Machine-learning estimates, not calculations

P-6m2 MoP(10-11) on Pmmn Cu3Sn(021) was studied in ML-predicted r2SCAN+rVV10, where its ideal work of separation equals 2.9 J m⁻².